Compound	Symmetry	System	Theory	Result
Mg4Mo3Pd4N3	P2/m	(111) surface	an ML model of the study of adsorption in HSE06 (starting from r2SCAN's structures)	adsorption energy of O by HSE06 -1.28 eV
O₁₀Pd₂Ru₃ (0001)	R3m	-	ML-RPBE	adsorption energy of OH by RPBE 1.10 eV
La₂N₃Tc (0 1 0)	Immm	-	ML-r2SCAN meta-GGA	adsorption energy of OH by r2SCAN -1.50 eV
Sr2Zn10InSn2Pd10	Cmcm	(010) surface	an ML model of the study of adsorption in HSE06+D4 (starting from r2SCAN's structures)	adsorption energy of S by HSE06+D4 -1.46 eV